We used a machine-learned model to estimate what the named method would give for every value below; these are not calculations or measurements. Some random noise has been added.

Going by estimated r2SCAN, the relaxed separation work (lower of the values for leaving the impurity on the film or on the substrate) for Cd(0001) on B-ended ScB₂(112̄1) with H at a coverage of 0.55 ML where the two meet (remark: not checked against measurements) should be 0.47 J/m^2.
Question: For the Al(001)/β-gallia-type Ga₂O₃(010) interface after the addition of H at an areal density of 2.9 nm^-2 (remark: not checked against measurements), what is the relaxed separation work in estimated r2SCAN? Answer: 1.5 J/m^2.
In estimated r2SCAN+rVV10, the work of separation (relaxed separated slabs minus the joined interface, per unit area, with the impurity on its preferred side) associated with the Cd(0001)-on-LiNbO₃(112̄0) interface carrying B at a coverage of 0.27 ML (remark: this method failed a lab check: a work of adhesion's change between two substrates) is about 0.3 J/m^2.
With exchange and correlation described by estimated r2SCAN+rVV10, the interfacial work of separation for the Ni(111)/baddeleyite-type ZrO₂(111) interface after the addition of S at an areal density of 10.1 nm^-2 (remark: this method failed a lab check: a work of adhesion's change between two substrates) is 0.5 J/m^2.
At the estimated r2SCAN+rVV10 level, the interfacial work of separation (both surfaces relaxed, impurity retained by the one that binds it more strongly) for a film of W(110) on ZrN(001) with 7.2 atoms/nm² of C at the interface (remark: this method has passed no lab check, and failed one on pairs that react) is 3.37 J/m^2.
With the estimated r2SCAN functional, the work of separation after relaxation for the Ag(111)/LaScO₃(001) interface after the addition of 5.7e14 Mn atoms per square centimetre (remark: not checked against measurements) works out to 1.2 J/m^2.
Note that the estimated r2SCAN relaxed work of separation (cost per unit area of detaching the film, with the impurity on the more favourable face) for Ga(010) in contact with CaTiO₃(001) across an interface containing 12.1 F atoms per square nanometre (remark: not checked against measurements) is 1.2 J/m^2.
The relaxed work of adhesion for the Sb(0001)/TiSi(210) interface with 4.8e14 C atoms per square centimetre (remark: not checked against measurements), according to estimated r2SCAN, is 0.4 J/m^2.
